Machine-learning estimates, not calculations

formula & functional & remark & work of separation W_sep [J m⁻²] \\
\hline
Cmcm YSi(001) on I41/a BaMoO4(101) & surrogate r2SCAN+rVV10 & this method failed a lab check: work of separation & 1.12 \\